Estimated by a model fitted to DFT

Cu (111) deposited on Co2MnGa (111) by surrogate r2SCAN+rVV10 -> separation work 3.57 J m-2
NdGa2 (0001) deposited on HoTl (100) by surrogate r2SCAN+rVV10 -> separation work 2.64 J m-2
Ge (100) deposited on Rb2Se3 (010) by surrogate r2SCAN+rVV10 -> separation work 0.75 J m-2
La(111) on B-ended TaB2(0001) (aluminium diboride structure) by surrogate r2SCAN+rVV10 (remark: this method has passed no lab check, and failed one on pairs that react) -> ideal work of separation (W_sep) 3.77 J m-2
Ta (110) deposited on CoCr2O4 (110) by surrogate r2SCAN+rVV10 (remark: this method failed a lab check: work of separation) -> separation work 3.55 J m-2
CuAu (001) deposited on La3TaO7 (100) by surrogate r2SCAN+rVV10 (remark: this method failed a lab check: work of separation) -> separation work 1.24 J m-2
LiGa (111) deposited on LaMg3 (110) by surrogate r2SCAN+rVV10 -> separation work 1.24 J m-2
Rh2P (100) deposited on LaRu2 (100) by surrogate r2SCAN+rVV10 -> separation work 3.96 J m-2
P63/mmc WSe2(0001) on I-42d CuAlTe2(110) by surrogate r2SCAN+rVV10 -> separation work 0.22 J m-2
Pm-3m NiAl(111) on Pnma IrGe(011) by surrogate r2SCAN+rVV10 -> separation work 3.16 J m-2
Ni (111) deposited on B-terminated CuAl2-type Mo2B (001) by surrogate r2SCAN+rVV10 (remark: this method has passed no lab check, and failed one on pairs that react) -> ideal work of separation (W_sep) 4.69 J m-2
FeP2 (010) deposited on SiO2 (101) (I-42d) by surrogate r2SCAN+rVV10 -> separation work 1.75 J m-2
K(110) on NbO(110) (niobium monoxide structure) by surrogate r2SCAN+rVV10 (remark: this method has passed no lab check, and failed one on pairs that react) -> ideal work of separation (W_sep) 0.91 J m-2
WP2 (010) deposited on 6H SiC (10-10) by surrogate r2SCAN+rVV10 (remark: this method failed a lab check: work of separation) -> separation work 3.49 J m-2
Pb (111) deposited on Ti-terminated tetragonal perovskite-type PbTiO3 (100) by surrogate r2SCAN+rVV10 (remark: this method failed a lab check: a work of adhesion's change between two substrates) -> ideal work of separation (W_sep) 0.5 J m-2
Ce (111) deposited on C49-type HfSi2 (101) by surrogate r2SCAN+rVV10 (remark: this method has passed no lab check, and failed one on pairs that react) -> ideal work of separation (W_sep) 2.88 J m-2
Cmcm YSi(010) on F-43m CdS(110) by surrogate r2SCAN+rVV10 (remark: this method failed a lab check: work of separation) -> separation work 1.42 J m-2
orthorhombic perovskite BaTiO3 (010) deposited on BaHfN2 (001) by surrogate r2SCAN+rVV10 -> separation work 0.7 J m-2
ZrSiSe (001) deposited on MgNb2O6 (110) by surrogate r2SCAN+rVV10 (remark: this method failed a lab check: work of separation) -> separation work 0.37 J m-2
Mo(110) on SrO(001) (rock salt structure) by surrogate r2SCAN+rVV10 (remark: this method failed a lab check: a work of adhesion's change between two substrates) -> ideal work of separation (W_sep) 1.14 J m-2
Hf3Ge (100) deposited on BaWO4 (001) by surrogate r2SCAN+rVV10 (remark: this method failed a lab check: work of separation) -> separation work 1.63 J m-2
LaMg2 (100) deposited on Ti8C5 (01-12) by surrogate r2SCAN+rVV10 -> separation work 2.17 J m-2
YNi2 (100) deposited on Ti3Al (0001) by surrogate r2SCAN+rVV10 -> separation work 3.78 J m-2
CuAl2 (101) deposited on tetragonal MoO2 (100) by surrogate r2SCAN+rVV10 -> separation work 1.85 J m-2
NiAs (10-10) deposited on Y4C5 (010) by surrogate r2SCAN+rVV10 -> separation work 2.55 J m-2
CoSn (20-21) deposited on Ir (100) by surrogate r2SCAN+rVV10 -> separation work 4.22 J m-2
Cmmm BiTi8O7(010) on I-42d CuPN2(110) by surrogate r2SCAN+rVV10 (remark: this method failed a lab check: work of separation) -> separation work 2.27 J m-2
AuSn4 (010) deposited on ZrMo2 (111) by surrogate r2SCAN+rVV10 -> separation work 3.56 J m-2
TmAu (110) deposited on Ba2BiSbO6 (11-20) by surrogate r2SCAN+rVV10 (remark: this method failed a lab check: work of separation) -> separation work 2.49 J m-2
hexagonal NbN (10-10) deposited on Nb5B6 (010) by surrogate r2SCAN+rVV10 -> separation work 3.93 J m-2
Na3P (0001) deposited on CuPN2 (100) by surrogate r2SCAN+rVV10 -> separation work 2.28 J m-2
Ni3B (010) deposited on NbB2 (0001) by surrogate r2SCAN+rVV10 -> separation work 5.68 J m-2